A fitted model's guesses for materials that may not exist (not simulated directly)

1. BaAg2AuIn in Imm2: ML-DFT (r2SCAN) ε1 at 633 nm -12.5
2. Pd₂HfBaP₂ in No. 164: ML-DFT (r2SCAN) ε1 at 633 nm 7.9
3. Ga₄ZnY in No. 63: ML-DFT (r2SCAN) ε1 at 633 nm -16.5
4. IrNi₃Nb₃TaSc₂ in No. 164: ML-DFT (r2SCAN) ε1 at 633 nm -0.9
5. Ga₄Sc₃Y₂ in No. 14: ML-DFT (r2SCAN) ε1 at 633 nm -3.9
6. Pr3TiGa5Ni12Pd in Cmcm: ML-DFT (r2SCAN) ε1 at 633 nm -7.0
7. Zn₃GaAg₄Ba₂ in No. 115: ML-DFT (r2SCAN) ε1 at 633 nm -14.7
8. Ta3Nb13 in Amm2: ML-DFT (r2SCAN) ε1 at 633 nm -1.9
9. Ho₆P₅ in No. 12: ML-DFT (r2SCAN) ε1 at 633 nm 8.2
10. Bi₂CCl in No. 166: ML-DFT (r2SCAN) ε1 at 633 nm 9.6
11. MgSi₄Rh₅ in No. 123: ML-DFT (r2SCAN) ε1 at 633 nm 2.4
12. GaPu₃C in No. 221: ML-DFT (r2SCAN) ε1 at 633 nm 1.5